Machine-learning estimates, not calculations

Within estimated r2SCAN+rVV10, antifluorite Rh2P (111) grown on orthorhombic Rb2Se3 (110) (remark: this method failed a lab check: work of separation) is found to have an ideal work of separation (W_sep) of 0.82 J/m2.

B2 TiRe (100) grown on orthorhombic AlGaN2 (010) [wurtzite (10-10)] was studied in estimated r2SCAN+rVV10 (remark: this method failed a lab check: work of separation), where its ideal work of separation (W_sep) equals 3.08 J/m2.

Within estimated r2SCAN+rVV10, hcp Lu (0001) grown on fluorite-type PtIn2 (111) is found to have an ideal work of separation (W_sep) of 2.55 J/m2.

Within estimated r2SCAN+rVV10, tetragonal CuAu (101) grown on rhombohedral Y2C (0001) is found to have an ideal work of separation (W_sep) of 3.12 J/m2.